# Predictions of a model fitted to DFT for possibly hypothetical materials

At the ML-r²SCAN level, the SnZrMgO4 (10-2) surface (space group P21/c, no. 14) shows a surface energy σ of 0.6 J/m2.
According to ML-r²SCAN+rVV10, the Sn21Ba2O15 (11-20) surface (space group P3m1, no. 156) has a surface energy σ of 0.6 J/m2.
According to ML-r²SCAN, the Co6Fe5Ti (130) surface (space group Cmmm, no. 65) has a surface energy σ of 2.8 J/m2.
According to ML-r²SCAN, the (311) surface of LiLaInAl (space group F-43m) has a surface energy σ of 0.9 J/m2.
According to ML-r²SCAN, the C14H13NO4 (010) surface (space group Pc, no. 7) has a surface energy σ of 0.1 J/m2.
At the ML-r²SCAN level, the Ag4Sc5Si6 (010) surface (space group Immm, no. 71) shows a surface energy σ of 1.4 J/m2.
At the ML-r²SCAN+rVV10 level, the C2H6HgO6 (001) surface (space group P21/c, no. 14) shows a surface energy σ of 0.3 J/m2.
According to ML-r²SCAN, the ZnIr2Y2 (112) surface (space group Immm, no. 71) has a surface energy σ of 1.4 J/m2.